Estimates for ideal, clean interfaces

| crystal | method | remark | work of separation [J/m²] |
|---|---|---|---|
| HgIn(10-14)/VTc(100) | ML-predicted r2SCAN+rVV10 | - | 3.07 |
| Ca(111)/TaN(10-10) [P-6m2] | ML-predicted r2SCAN+rVV10 | - | 2.19 |
| Fm-3m TiC(100) on P213 PdGa(100) | ML-predicted r2SCAN+rVV10 | - | 1.96 |
| ScS(100)/Ag3Sn(001) | ML-predicted r2SCAN+rVV10 | - | 1.04 |
| NbRu(110)/YPt2(111) | ML-predicted r2SCAN+rVV10 | - | 4.18 |
| P42/mnm GeO2(101) on P63mc GaN(10-10) | ML-predicted r2SCAN+rVV10 | - | 0.93 |
| RuAl(100)/V5Si3(100) | ML-predicted r2SCAN+rVV10 | - | 6.04 |
| IrO2(110)/AgI(110) | ML-predicted r2SCAN+rVV10 | this method failed a lab check: work of separation | 1.15 |
| In(101) on CaZrO3(001) | ML-predicted r2SCAN+rVV10 | this method failed a lab check: a work of adhesion's change between two substrates | 0.67 |
| R-3c TeO3(01-12) on P4/nmm LiOH(001) | ML-predicted r2SCAN+rVV10 | - | 0.52 |
| ScSi(010)/CaH2(001) | ML-predicted r2SCAN+rVV10 | this method failed a lab check: work of separation | 1.18 |
| YbSi2(11-21)/Bi2O2Se(101) | ML-predicted r2SCAN+rVV10 | this method failed a lab check: work of separation | 1.27 |
| Pm-3m NiAl(110) on Pm-3m ScRh3(100) | ML-predicted r2SCAN+rVV10 | - | 4.32 |
| TiSe(10-10)/LaPb3(110) | ML-predicted r2SCAN+rVV10 | - | 1.15 |
| P63/mmc Nb2GaC(0001) on Cmmm Nb5B6(010) | ML-predicted r2SCAN+rVV10 | - | 4.55 |
| P63/mmc Co(0001) on I4/mmm TiGa3(001) | ML-predicted r2SCAN+rVV10 | - | 4.07 |
| Ca(001) on Nb-terminated NbB2(0001) | ML-predicted r2SCAN+rVV10 | this method has passed no lab check, and failed one on pairs that react | 2.03 |
| Tl(0001) on TaN-ended TaN(10−11) (tungsten carbide structure) | ML-predicted r2SCAN+rVV10 | this method has passed no lab check, and failed one on pairs that react | 1.55 |
| Pm-3m PaIr3(100) on P4/nmm LaCuOSe(101) | ML-predicted r2SCAN+rVV10 | this method failed a lab check: work of separation | 2.01 |
| Pnma Ir3Si4(100) on I4/mmm NbGa3(101) | ML-predicted r2SCAN+rVV10 | - | 3.17 |
| Fm-3m MgSe(100) on P-3m1 BaMg2As2(0001) | ML-predicted r2SCAN+rVV10 | - | 0.71 |
| MnTiO3(01-12)/K2Te(111) | ML-predicted r2SCAN+rVV10 | - | 0.46 |
| Cu(001) on C49-structured TiSi2(111) | ML-predicted r2SCAN+rVV10 | this method has passed no lab check, and failed one on pairs that react | 2.88 |
| GeSe(100)/SrCeN2(10-14) | ML-predicted r2SCAN+rVV10 | - | 1.04 |